Estimates, from a fitted model

For each compound: ML-estimated hardness [GPa]; ML-estimated thermal conductivity κ [W/(cm K)]; ML-estimated volume per atom [Å³]; ML-estimated bulk modulus B [GPa]
Lu₀.₉₆Tb₀.₀₄, 0.87 0.12 30 48.2
RbPCu₂S₄, 2.95 0.009 21 55
ZnCo₂As₂H₂O₁₀, 6.4 0.027 10.5 96
Zr₅SiB₂, 13.1 0.15 17.1 138
CaCsS₃, 1.91 0.011 29 28.3
Sr₂GdSi₂, 3.00 0.021 29 47.7
B2Ge, 20.3 0.58 11.0 152
Zr₁₇Ge₃₁, 6.4 0.17 18.1 119
Rh₀.₃₉₆Cu₀.₀₀₄Fe₀.₄As₀.₂, 4.45 0.09 13.7 179
CsC, 1.12 0.015 34 14.7
Zr₀.₂Ta₀.₈B₂, 26.2 0.70 9.1 301
Cr2(MnSi)3, 11.6 0.057 11.9 168
Y(CuSi)2, 5.1 0.56 15.7 114
HfNbTiVCa, 2.88 0.12 21 79
Ta₀.₁₄W₀.₈₆C, 24.9 0.47 10.6 390
Cr2SiB, 13.0 0.24 10.4 203
MgB₆, 27.5 0.22 8.4 168
SrLaCuS₃, 2.65 0.013 23 58
KN, 1.06 0.027 22 21.1
Lu₀.₁V₀.₉N, 16.8 0.09 9.3 269
Co0.3Cr1.7NiGe, 6.2 0.036 12.3 165
In0.45Al0.55Te, 1.15 0.009 30 25.4
NiPtY, 6.7 0.14 17.1 144
Er2Pb2Se7, 1.56 0.0078 26 50.0